These calculated values have been blurred a little, so none is exact.

With exchange and correlation described by approximate r2SCAN (VASP, unrelaxed, k points: 2), the change in electron barrier height (ΔΦ_B,n) for a-Ti0.62(Si,Ge)0.38/Si0.5Ge0.5 interface model 1 with C_Ge in plane 2 (site 2, first shell of 2 Ge and 2 Si) is 0.07 eV.
Note that the approximate r2SCAN (Ansatz, on VASP's structure, k points: 4) change in electron barrier height (ΔΦ_B,n) for the As-for-Si substitution at plane 3, site 4 (4-fold coordinated by Si) in a-Ti0.50Si0.50-on-Si contact sample 14 is about 0.00 eV.
With the approximate r2SCAN (VASP, relaxed, force limit: 0.01, spin orbit: False) functional, the change in electron barrier height (ΔΦ_B,n) for sample 3 of the Si/amorphous Ti0.33Si0.67 junction with Sn in place of Si at site 1 of the film (neighbour shell of 4 Si) works out to -0.09 eV.
Checked the approximate r2SCAN (VASP, unrelaxed) change in electron barrier height (ΔΦ_B,n) for Ga-doped a-Ti0.50(Si,Ge)0.50/Si0.5Ge0.5 contact sample 14 (dopant on Si site 1, plane 4, coordination: 2 Ge + 2 Si) and got 0.62 eV.
Q: What is the approximate HSE06 + spin-orbit coupling change in electron barrier height (ΔΦ_B,n) for the Sb_Si defect coordinated to 2 Mo and 3 Si at site 2 in plane 1 of Si/a-Mo0.33Si0.67 junction sample 1? A: 0.02 eV.
Q: What is the approximate r2SCAN (VASP, unrelaxed, spin orbit: False) change in electron barrier height (ΔΦ_B,n) for the Sn_Si defect coordinated to 3 Ti and 3 Si at site 1 in plane 1 of Si/a-Ti0.50Si0.50 junction sample 11? A: -0.1 eV.
With exchange and correlation described by approximate HSE06 + spin-orbit coupling, the change in electron barrier height (ΔΦ_B,n) for the Sb dopant occupying void site 2, surrounded by 4 Zr and 5 Si atoms, in the film of amorphous-Zr0.50Si0.50-on-Si contact sample 2 is about 0.20 eV.
We consider the As_Si defect coordinated to 3 Ti and 3 Si at site 1 in plane 1 of Si/a-Ti0.50Si0.50 junction sample 11, for which the approximate r2SCAN (VASP, relaxed, force limit: 0.01) change in electron barrier height (ΔΦ_B,n) is 0.1 eV.
The approximate HSE06 + spin-orbit coupling number for the change in electron barrier height (ΔΦ_B,n) of Al for Ge in plane 5 (site 3, with 3 Ge and 1 Si as neighbours) at a contact of amorphous Ti0.50(Si,Ge)0.50 on Si0.5Ge0.5, sample 9 is about 0.8 eV.
Evaluating the change in electron barrier height (ΔΦ_B,n) for wide model 1 of the a-Ti0.50Si0.50/Si interface with As_Si in plane 5 (site 1, 4 Si in the first shell) with approximate r2SCAN (VASP, unrelaxed) gives about -0.44 eV.
Method: approximate r2SCAN (VASP, relaxed); property: change in electron barrier height (ΔΦ_B,n); structure: the B-for-Si substitution at plane 1, site 1 (4-fold coordinated by Si) in a-Ni0.50Si0.50-on-Si contact sample 3; value: about 0.12 eV.
The approximate HSE06 (VASP, unrelaxed, k points: 2, spin orbit: False) change in electron barrier height (ΔΦ_B,n) for substitutional Sn on the Si site (site 1, 4 Ti and 3 Ge neighbors) in the amorphous Ti0.62(Si,Ge)0.38 contact film on Si0.5Ge0.5 (sample 3) is -0.1 eV.
The approximate r2SCAN (VASP, relaxed, spin orbit: False) number for the change in electron barrier height (ΔΦ_B,n) of In substituting for Si on the film side of the interface between Si and amorphous Ti0.50Si0.50 (sample 7, site 11, coordinated by 7 Ti and 2 Si) is 0.02 eV.
For Si-site P at the junction of amorphous Ti0.50Si0.50 with Si (wide sample no. 4, plane 1, site no. 6, local environment: 4 Ti, 3 Si), the approximate r2SCAN (VASP, relaxed, force limit: 0.01) change in electron barrier height (ΔΦ_B,n) is about 0.0 eV.
Entry for the Al-for-Si substitution at plane 2, site 3 (4-fold coordinated by Si) in a-Zr0.50Si0.50-on-Si contact sample 1: approximate r2SCAN (Ansatz, on VASP's structure) change in electron barrier height (ΔΦ_B,n) = 0.1 eV.
With exchange and correlation described by approximate r2SCAN (VASP, relaxed), the change in electron barrier height (ΔΦ_B,n) for Si-site Ga at the junction of amorphous Ti0.50Si0.50 with Si (wide sample no. 6, plane 1, site no. 5, local environment: 1 Ti, 4 Si) is 0.0 eV.
The approximate r2SCAN (VASP, unrelaxed, k points: 4) functional places the change in electron barrier height (ΔΦ_B,n) for the Ga dopant occupying void site 2, surrounded by 1 Ti and 5 Ge atoms, in the film of amorphous-Ti0.50Ge0.50-on-Ge contact sample 1 at about -0.2 eV.
The approximate r2SCAN (Ansatz, on VASP's structure) data give the change in electron barrier height (ΔΦ_B,n) for substitutional Ga on Ge site 5 of plane 3, with 2 Ge and 2 Si nearest neighbors, in wide sample 7 of an amorphous Ti0.50(Si,Ge)0.50 contact to Si0.5Ge0.5 as about 0.34 eV.
